{"formula": "orthorhombic BiAgBaSe3", "sg": "Cmcm, No. 63", "xc": "ML-r2SCAN+rVV10", "remark": "without LO-TO splitting", "top optical phonon [cm⁻¹]": 168}
{"formula": "Mo2B on InAs(110)", "xc": "ML-r2SCAN with HSE06 band edges", "remark": "this method failed a lab check", "electron barrier [eV]": -0.5}
{"formula": "PdCoO2 (01-12) [R-3m]/Ca3WO6 (10-1) [P2_1/c] Schottky contact", "xc": "ML-r2SCAN+rVV10 with HSE06 band edges", "remark": "this method failed a lab check", "electron barrier [eV]": 1.5}
{"formula": "Bi2InCrO6", "sg": "P21/c", "xc": "ML-r2SCAN+U", "mean electron mass [electron masses]": 0.7}
{"formula": "orthorhombic GaCa2O4Cl", "sg": "Pbcm, No. 57", "case": "at 300 K", "xc": "ML-r2SCAN+U", "isotopically pure lattice thermal conductivity [W/(m K)]": 2.6}
{"formula": "monolayer SnS on CuZn(110)", "xc": "ML-r2SCAN+rVV10 with HSE06 band edges", "remark": "this method failed a lab check", "electron barrier [eV]": 1.0}
{"formula": "amorphous As24Te73Ge3", "xc": "ML-r2SCAN+rVV10", "remark": "a learned potential made the glass", "formation energy [eV/atom]": 0.1}
{"formula": "Rb3TlTe4", "sg": "C2", "case": "(11-1) surface", "xc": "ML-r²SCAN", "surface energy [J/m²]": 0.2}
{"formula": "a-Hf0.61Ba0.2Ta0.19Ox", "xc": "ML-r2SCAN with HSE06's shift", "remark": "a learned potential made the glass; this method failed a lab check", "predicted Tauc gap [eV]": 5.2}
{"formula": "cubic Cu3Ir", "sg": "I4_132, No. 214", "xc": "ML-r²SCAN", "bulk modulus [GPa]": 202}
{"formula": "orthorhombic ZnMgCs2P2", "sg": "Ibam, No. 72", "xc": "ML-r2SCAN+rVV10", "predicted band gap [eV]": 1.5}
{"formula": "hexagonal Ti3Zr4Sc2", "sg": "P6_3/mcm, No. 193", "xc": "ML-PBEsol", "shear modulus [GPa]": 40}
{"formula": "tetragonal CdBaTeS(110) surface", "sg": "I-4m2, No. 119", "xc": "ML-r²SCAN", "ionization potential [eV]": 4.8}
{"formula": "tetragonal MgLi2GeS4(102) surface", "sg": "I-42m, No. 121", "case": "from the bulk band edges", "xc": "ML-HSE06", "ionization potential [eV]": 7.1}
{"formula": "amorphous titanium silicon oxynitride (Ti0.63Si0.37O1.24N0.507)", "xc": "ML-r²SCAN", "remark": "a learned potential made the glass", "static dielectric constant": 18}
{"formula": "LaNi3 deposited on InAlP2 (001)", "xc": "ML-r2SCAN with HSE06 band edges", "remark": "this method failed a lab check", "electron barrier [eV]": 0.7}